Predictions of a model fitted to DFT for real and hypothetical materials (not first-principles results).

We ran ML-HSE on rhombohedral La2BiMn6Ga7O24 (space group R-3, rhombohedral) and found that its crystallographic density D_x is 6.47 g/cm^3.
We ran ML-r²SCAN on monoclinic SrCaGaGeN (space group P21/m, monoclinic) and found that its crystallographic density D_x is 4.36 g/cm^3.
When orthorhombic Ca2GaCu (space group Amm2, orthorhombic) is calculated with ML-r²SCAN, the crystallographic density D_x is 3.51 g/cm^3.
When monoclinic KAsO2 (space group Pm, monoclinic) is calculated with ML-r2SCAN+rVV10, the crystallographic density D_x is 3.27 g/cm^3.